Estimated by a model fitted to DFT

- Cmc21 Ca3Ti2O7(110) on Pnna BiTaO4(010): ML-predicted r²SCAN+rVV10 work of separation 0.76 J/m²